Output of a DFT surrogate for real and hypothetical materials (not calculations)

AlAs0.25Sb0.75/InAs0.4375P0.5625 interface, coherently strained to (001)-oriented InAs | ML-HSE06+SOC (remark: this method failed a lab check) | ΔE_v (AlAs0.25Sb0.75 relative to InAs0.4375P0.5625): 0.25 eV
NaAl2Fe6Ag2Pt5 [P-3m1] | ML-r2SCAN | bulk modulus K: 107 GPa
InTaO4(110) [P2/c]/SrO(100) [Fm-3m] heterojunction | ML-r2SCAN+rVV10 with HSE06 band edges | ΔE_v (InTaO4 relative to SrO): -1.27 eV
1L WSSe (S side down)/Au(100) | ML-r2SCAN+rVV10 | unrelaxed work of separation W_sep: 0.69 J/m2
Ba2Pd2Zn [Immm] | ML-r2SCAN+rVV10 | estimated E_gap: 0.00 eV
Ca4GdO(BO3)3 [Cmcm] | ML-r2SCAN+rVV10 | estimated E_gap: 4.78 eV
Sr2La2O5 [P-3m1], paired Sr-on-La and La-on-Sr antisites, charge: 0 | ML-r2SCAN | energy cost of swapping two nearby atoms: 0.48 eV
K5Tl5CuAgCl8 [Pc] | ML-r2SCAN+rVV10 | average electron effective mass: 0.54 m_e
Sn4Ge3Te5S8 [C2], absolute temperature 300 K | ML-r2SCAN+rVV10 | isotopically pure κ_ph: 0.64 W/m-K
TaSb2(20-1) [C2/m] covered by SrCN2(01-12) [R-3m] | ML-r2SCAN+rVV10 (remark: this method failed a lab check) | ideal work of separation: 0.49 J/m2
BaSnO3(110) [Pm-3m]/SiS2(010) [Ibam] heterojunction | ML-r2SCAN+rVV10 with HSE06 band edges | ΔE_v (BaSnO3 relative to SiS2): -0.63 eV
SnSi9C10 [P3m1], (11-20) surface | ML-r2SCAN | valence band maximum below the vacuum level: 5.41 eV
AlGaN2(10-10) covered by Mg2La | ML-r2SCAN with HSE06 band edges (remark: this method failed a lab check) | n-type barrier height: 1.69 eV
LaH4C5IF2(1 2 0) [P21/c] | ML-r2SCAN+rVV10 | surface energy γ: 0.26 J/m2
HoZr3Ga2Cu2(1 1 0) [C2221] | ML-r2SCAN+rVV10 | work function: 3.63 eV
CaTe(100) [Fm-3m] covered by HfH2(112) [I4/mmm] | ML-r2SCAN+rVV10 (remark: this method failed a lab check) | ideal work of separation: 0.91 J/m2
Cs3CrH6 [Fm-3m] | ML-HSE06 | estimated E_gap: 4.36 eV
Sr2FeTaO6 [P21/c], Ta_i migration, ion charge: 2, path: the easiest | ML-r2SCAN+rVV10 on a learned potential's paths | migration barrier E_m: 1.93 eV
InAlAs2(001) covered by HfN | ML-r2SCAN with HSE06 band edges (remark: this method failed a lab check) | n-type barrier height: 0.64 eV
C8H24N4P4 [I41/a], (001) surface | ML-r2SCAN+rVV10 | surface energy γ: 0.18 J/m2
Fe81Zr11Co8 metallic glass (at.%) | ML-r2SCAN (remark: a learned potential made the glass) | formation energy E_f: 0.07 eV/atom
CaRh2Al2 [P4/nmm] | ML-r2SCAN | formation energy per atom: -0.83 eV/atom
NaF2 [C2/c] | ML-HSE06 | clamped-ion dielectric permittivity ε(∞): 2.06
BaRbRhF6 [P21/c] | ML-r2SCAN | average electron effective mass: 11.2 m_e
Ca2CoNpO6 [P21/c] | ML-r2SCAN+U | estimated E_gap: 1.51 eV
Si0.65625Ge0.21875Sn0.125/Al0.8125Ga0.1875As0.75P0.25 interface, coherently strained to (001)-oriented GaAs | ML-HSE06+SOC (remark: this method failed a lab check) | ΔE_c (Al0.8125Ga0.1875As0.75P0.25 relative to Si0.65625Ge0.21875Sn0.125): 0.18 eV
In0.375Ga0.625As0.1875Sb0.8125/ZnSe0.8125Te0.1875 on GaSb(110) | ML-HSE06+SOC (remark: this method failed a lab check) | ΔE_v (In0.375Ga0.625As0.1875Sb0.8125 relative to ZnSe0.8125Te0.1875): 1.06 eV
GaSb(110) [F-43m]/Cu3TaSe4(100) [P-43m] heterojunction | ML-r2SCAN+rVV10 with HSE06 band edges | ΔE_v (GaSb relative to Cu3TaSe4): 0.89 eV
In0.5625Al0.4375P/In0.3125Ga0.6875As interface, coherently strained to (001)-oriented Ge | ML-HSE06+SOC (remark: this method failed a lab check) | ΔE_v (In0.5625Al0.4375P relative to In0.3125Ga0.6875As): -0.81 eV
CuCo2S4 [R3m] | ML-r2SCAN | estimated E_gap: 0.00 eV
Tb2CuSn4O12(1 0 1) [P-1], from the bulk band edges | ML-r2SCAN (remark: 4f levels left out) | valence band maximum below the vacuum level: 6.56 eV
a-La9Se91 (at.%) | ML-r2SCAN+rVV10 (remark: a learned potential made the glass) | mass density ρ_m: 4.52 g/cm3